crystal  space group  case  theory  remark  result
ScPt2As2(102) surface  P4/nmm, no. 129  -  ML-RPBE  -  OH adsorption energy (RPBE) -0.61 eV
SrScAu3  Cmcm, no. 63  -  ML-r²SCAN  -  shear modulus 22.2 GPa
film of hexagonal SrPd5(10-10) on monoclinic Y2MoO6(110)  -  -  ML-r²SCAN+rVV10 with HSE06 band edges  this method failed a lab check  electron injection barrier 0.37 eV
largely disordered PtTi/a-HfSiO4  -  -  ML-r²SCAN  a learned potential made the glass; this method failed a lab check  effective work function 4.16 eV
Ca2Al2O5  Pnma  interstitial Cs  an ML model of the study of a defect (r²SCAN, against HSE06's band edges)  further charges may be stable  mid-gap defect formation energy in the most favourable chemical-potential limit 4.74 eV
CaSnO3  I4/mcm  (101) surface  ML-r²SCAN  -  surface energy per unit area 1.41 J/m2
CaLaTeN  R3m  at 300 K  ML-r²SCAN  -  isotopically pure lattice thermal conductivity 3.5 W m-1 K-1
Co3MnO8(10-10) surface  P63mc, no. 186  -  an ML model of the study of adsorption in HSE06+D4 (starting from r²SCAN's structures)  -  E_ads(H) from HSE06+D4 -2.10 eV
Ba7SrTi8O24  I4mm  Ga on Ti's site  an ML model of the study of a defect (r²SCAN, against HSE06's band edges)  further charges may be stable  mid-gap defect formation energy in the most favourable chemical-potential limit 0.02 eV
Ag2InBS4  Pc  -  an ML model of a calculation of effective masses (r²SCAN on HSE06's structure, without spin-orbit coupling)  -  average hole effective mass 1.45 m0
NaRbAlI3  P21/m, no. 11  -  ML-HSE06, on the structure from r²SCAN+rVV10  -  HSE06 electronic dielectric constant 3.43
LuSc3O6  Ia-3, no. 206  -  ML-PBE0  -  high-frequency dielectric constant 3.86
amorphous Al48In28Sn24 oxide  -  -  ML-r²SCAN+rVV10  a learned potential made the glass  material density 5.27 g/cm³
Fm-3m Na2S(111) on P63/mmc MoTe2(0001), fit 2  -  -  ML-r²SCAN+rVV10 with HSE06 band edges  -  valence band lineup (Na2S measured from MoTe2) -0.09 eV
Ba3Ra3Sr2Ir4O18  P4/mmm, no. 123  -  ML-PBEsol  -  predicted band gap 0.00 eV
Be2ZnCdSe4  P212121  -  ML-HSE06 with spin-orbit coupling where it matters, averaged at 300 K, over all directions  -  average effective mass of holes with the HSE06 hybrid functional 0.74 m0
Fe5Co(010) surface  Cmmm, no. 65  -  ML-r²SCAN  -  WF 4.82 eV
Sn5W8O22  P63/m, no. 176  -  ML-r²SCAN+U  -  CBM effective mass 3.8 m0
Hf4Al11Si  Imm2  -  ML-PBEsol  -  bulk modulus 115 GPa
Sr3AlAs3  Cmce, no. 64  magnesium incorporated on the aluminum sublattice (MgAl)  ML-r²SCAN+rVV10 with HSE06 band edges  further charges may be stable  (0/1−) level relative to the valence band maximum 0.14 eV
hexagonal Zn(0001) on tetragonal NbTe4(100)  -  -  ML-r²SCAN+rVV10  this method failed a lab check  separation work 0.55 J/m2
TiTaFeCoAs2  Pmn21, no. 31  -  ML-r²SCAN  -  r2SCAN high-frequency relative permittivity 19.4
Sc3WP4  Pm-3m, no. 221  -  ML-r²SCAN  -  shear modulus 78 GPa
Hf2TaN4(311) surface  Fd-3m, no. 227  -  ML-r²SCAN  -  WF 3.53 eV
Ta3Au on amorphous HfO2  -  -  ML-r²SCAN  a learned potential made the glass; this method failed a lab check  effective work function 3.84 eV
Rb8RaTi2O9  P1, no. 1  -  ML-r²SCAN  -  predicted band gap 2.79 eV
Tl2MnAs2S5  Cmce  Gd on Tl's site  ML-r²SCAN+rVV10 with HSE06 band edges  further charges may be stable; 4f levels left out  (1+/0) level relative to the valence band maximum 1.39 eV
Ca2P3C2  Cmmm, no. 65  -  ML-PBEsol  -  resistivity ρ at 300 K 30.4 μΩ cm
Na0.5Ag0.5SbO3/LaAlO3 on Sr0.5Pb0.5TiO3(001)  -  -  an ML model of a dielectric-dependent hybrid + SOC  this method failed a lab check  valence band lineup (Na0.5Ag0.5SbO3 measured from LaAlO3) 0.48 eV
InGa9P2  P4/mmm, no. 123  -  ML-r²SCAN  -  predicted band gap 0.00 eV
TiN(001) on ZrO2(001) (baddeleyite structure)  -  -  ML-r²SCAN+rVV10 with HSE06 band edges  -  electron injection barrier 0.87 eV
MnF2  Fm-3m  (221) surface, from the bulk band edges  ML-r²SCAN  -  valence band maximum below the vacuum level 6.51 eV